Estimated by a model fitted to DFT

Calculations on a K interstitial beside a Be atom at an interstitial site in 4H-SiC [P63mc] with ML-estimated HSE06 yield a binding energy at E_F = the valence band's top of -0.64 eV.